| compound | space group | system | method | remark | result |
|---|---|---|---|---|---|
| Ca25Mg20Zn3Sn2 | P-1 | - | ML-DFT (r2SCAN) | - | room-temperature resistivity 53 μΩ-cm |
| amorphous Se$_{67}$Sb$_{24}$Si$_{9}$ | - | - | an ML model of a learned potential | - | specific mass 4.58 g/cc |
| Ge with an Al$_{0.5}$B$_{0.5}$O$_{0.6}$N$_{0.6}$ overlayer | - | - | ML-r2SCAN with hybrid band edges | a learned potential made the glass; this method failed a lab check | E$_{c}$(Al$_{0.5}$B$_{0.5}$O$_{0.6}$N$_{0.6}$) - E$_{c}$(Ge) 3.15 eV |
| Ca$_{2}$(Se$_{2}$O$_{5}$)(SeO$_{3}$) | P$\bar{1}$ | Cl at the O position (Cl$_{\mathrm{O}}$) | ML-r2SCAN with HSE06 band edges | further charges may be stable | (0/1+) CTL above the VBM 2.46 eV |
| amorphous SnO$_{2}$-ZnO-Al$_{2}$O$_{3}$ (32.8 mol% ZnO and 13 mol% Al$_{2}$O$_{3}$, balance SnO$_{2}$) | - | - | ML-DFT (r2SCAN) | a learned potential made the glass | static dielectric constant 13.3 |
| Li$_{3}$Ti$_{4}$NbO$_{12}$ | R3 | - | ML-DFT (r2SCAN) | - | optical dielectric constant 5.48 |
| Y$_{2}$MnSbO$_{7}$ | C2/m | (001) surface plane | ML-DFT (r2SCAN) | - | E$_{surf}$ 1.28 J m-2 |
| Rb$_{3}$Pd | I4mm | - | ML-r2SCAN+rVV10 | - | estimated E$_{gap}$ 0.00 eV |
| Ca$_{7}$HgGa$_{16}$O$_{32}$ | P1 | - | ML-DFT (r2SCAN) | - | B$_{0}$ 116 GPa |
| strontium stannate | Pnma | La at the Sr position (La$_{\mathrm{Sr}}$), under the most favorable growth conditions for the defect | ML-r2SCAN with HSE06 band edges | further charges may be stable | formation energy ΔE$_{f}$ with the Fermi level at the center of the bandgap -1.36 eV |
| Sr3Lu on amorphous ZrO2 | - | - | ML-DFT (r2SCAN) | a learned potential made the glass; this method failed a lab check | effective work function 3.54 eV |
| TaO$_{2}$(100) covered by Cu$_{2}$HgSiS$_{4}$(110) | - | - | ML-r2SCAN+rVV10 | this method failed a lab check | ideal work of separation (W$_{sep}$) 0.53 J m-2 |
| Ti$_{10}$GaSb$_{6}$ | P$\bar{3}$1m | - | ML-DFT (r2SCAN) | - | room-temperature resistivity 91 μΩ-cm |
| FeSi-type RhSi(001) with a Ti(0001) overlayer | - | - | ML-r2SCAN+rVV10 | this method failed a lab check | separation work 4.40 J m-2 |
| RbCs$_{2}$BaF$_{5}$ | P4/mbm | (110) surface plane, from the bulk band edges | ML-hybrid DFT (HSE06) | - | VBM depth below vacuum 6.68 eV |
| In$_{0.4375}$Al$_{0.5625}$As$_{0.375}$P$_{0.625}$/Ge heterojunction, coherently strained to (001)-oriented GaAs$_{0.5625}$P$_{0.4375}$ | - | - | ML-HSE06 with spin–orbit coupling | this method failed a lab check | E$_{v}$(In$_{0.4375}$Al$_{0.5625}$As$_{0.375}$P$_{0.625}$) - E$_{v}$(Ge) -1.13 eV |
| nickel diselenite | Pbcn | - | ML-DFT (r2SCAN) | without LO-TO splitting | maximum zone-center phonon frequency (no LO-TO splitting) 888 cm⁻¹ |
| Ca2Si | Pnma | (100) surface | ML-RPBE | - | adsorption energy of atomic nitrogen at the GGA-RPBE level -0.51 eV |
| amorphous Y$_{2}$O$_{3}$-HfO$_{2}$-SrO (37.4 mol% HfO$_{2}$ and 18.7 mol% SrO, balance Y$_{2}$O$_{3}$) | - | - | ML-r2SCAN+rVV10 | a learned potential made the glass | E-modulus 108 GPa |
| thulium pyrogermanate | C2/c | - | ML-DFT (r2SCAN) | - | B$_{0}$ 127 GPa |
| ordered CaPd$_{2}$Sn$_{0.5}$Si$_{0.5}$ | P$\bar{3}$m1 | - | ML-DFT (r2SCAN) | - | plasma frequency 5.91 eV |
| I41/amd YPO4(100) on Pnma SrV2O6(100) | - | - | ML-r2SCAN+rVV10 | this method failed a lab check | ideal work of separation (W$_{sep}$) 0.46 J m-2 |
| amorphous Ta47Si44Mg9 oxynitride with 10% N | - | - | an ML model of a learned potential | - | specific mass 4.88 g/cc |
| LaSi on top of AlGaN$_{2}$(0001) | - | - | ML-r2SCAN with HSE06 band edges | this method failed a lab check | Schottky barrier height for electrons 0.63 eV |